Machine-learning estimates, not calculations

formula  symmetry  system  functional  result
alpha-quartz silicon(IV) oxide  -  silicon vacancy complexed with hydrogen at an interstitial site  ML-HSE06  binding energy of the complex for (V_{Si}-H_{i})^-3 from V_{Si}^-2 + H_{i}^-1 (isolated defects minus complex) 4.68 eV
monoclinic zirconium(IV) oxide  P21/c  iodine incorporated on the oxygen sublattice complexed with the oxygen vacancy  estimated HSE06  binding energy of the complex for (I_{O}-V_{O})^+2 from I_{O}^+1 + V_{O}^+1 (isolated defects minus complex) 0.73 eV